Estimated by a model fitted to DFT

ML-estimated r²SCAN+rVV10 run on cubic TiC(100) on a hcp Lu(0001) substrate finished: interfacial work of separation = 3.16 J/m2
ML-estimated r²SCAN+rVV10 run on P63/mmc NiAs(10-10) on I41md TaAs(001) finished: interfacial work of separation = 3.1 J/m2
ML-estimated r²SCAN+rVV10 run on orthorhombic NiGe(011) on a cubic Ca(100) substrate finished: interfacial work of separation = 2.27 J/m2
ML-estimated r²SCAN+rVV10 run on Td-WTe2(001) on a 4H SiC(10-10) substrate (remark: this method failed a lab check: work of separation) finished: interfacial work of separation = 0.53 J/m2